According to ML-HSE, amorphous Sb35Si23Te31S11 (remark: a learned potential made the glass) has a predicted electronic gap not counting tail states of 1.48 eV. According to ML-HSE, amorphous La82Se18 oxide (remark: a learned potential made the glass) has a predicted Eg including tail states of 4.52 eV. At the ML-r²SCAN level, amorphous Si65Y35 oxynitride with 40% N (remark: a learned potential made the glass) shows a predicted Eg including tail states of 3.51 eV. At the ML-r²SCAN level, Si0.93Sc0.07O1.965 glass (remark: a learned potential made the glass) shows a predicted Eg including tail states of 4.99 eV. At the ML-HSE level, SiScTaOxNy glass (Si:Sc:Ta = 69:26:5, O:N = 91:9) (remark: a learned potential made the glass) shows a predicted Eg including tail states of 4.75 eV. At the ML-HSE level, GaSrScOxNy glass (Ga:Sr:Sc = 69:19:12, O:N = 86:14) (remark: a learned potential made the glass) shows a predicted Eg including tail states of 3.72 eV. According to ML-r²SCAN, amorphous Si45Ti43Sc12 oxide (remark: a learned potential made the glass) has a predicted Eg including tail states of 3.14 eV. At the ML-HSE level, S67Sb19Te14 glass (remark: a learned potential made the glass) shows a predicted electronic gap not counting tail states of 1.78 eV. At the ML-r2SCAN+D3 level, Ge27Se58Te15 glass (remark: a learned potential made the glass) shows a predicted electronic gap not counting tail states of 1.52 eV. According to ML-r²SCAN, amorphous Ta63Ge37 oxide (remark: a learned potential made the glass) has a predicted Eg including tail states of 3.78 eV. At the ML-r2SCAN+D3 level, amorphous Ge29Sb31Se40 (remark: a learned potential made the glass) shows a predicted electronic gap not counting tail states of 1.16 eV. According to ML-r2SCAN+D3, As35Sb3Se45Te17 glass (remark: a learned potential made the glass) has a predicted electronic gap not counting tail states of 1.41 eV. At the ML-HSE level, amorphous Si57Al38Y5 oxynitride with 26% N (remark: a learned potential made the glass) shows a predicted Eg including tail states of 4.61 eV. According to ML-HSE, amorphous Ge25Ga41Si4Te20S10 (remark: a learned potential made the glass) has a predicted electronic gap not counting tail states of 1.73 eV. According to ML-HSE, TaSiYOxNy glass (Ta:Si:Y = 51:34:15, O:N = 60:40) (remark: a learned potential made the glass) has a predicted Eg including tail states of 3.38 eV. At the ML-HSE level, As26Ga9Se65 glass (remark: a learned potential made the glass) shows a predicted electronic gap not counting tail states of 2.06 eV. At the ML-HSE level, amorphous As24Ga8Ge8S60 (remark: a learned potential made the glass) shows a predicted electronic gap not counting tail states of 2.62 eV. At the ML-HSE level, Ge13S64Sb6Si17 glass (remark: a learned potential made the glass) shows a predicted electronic gap not counting tail states of 3.10 eV. According to ML-HSE, As32Sb5Te63 glass (remark: a learned potential made the glass) has a predicted electronic gap not counting tail states of 1.26 eV. At the ML-r²SCAN level, a-(SiO2)0.489(MgO)0.375(La2O3)0.136 (remark: a learned potential made the glass) shows a predicted Eg including tail states of 4.40 eV. According to ML-HSE, Ge39Se58Si3 glass (remark: a learned potential made the glass) has a predicted electronic gap not counting tail states of 2.08 eV. At the ML-HSE level, As17Ge42Se41 glass (remark: a learned potential made the glass) shows a predicted electronic gap not counting tail states of 1.71 eV. According to ML-r²SCAN, amorphous Si69Mg19Sc12 oxynitride with 40% N (remark: a learned potential made the glass) has a predicted Eg including tail states of 3.12 eV. At the ML-HSE level, O57Sb31Te12 glass (remark: a learned potential made the glass) shows a predicted electronic gap not counting tail states of 2.65 eV.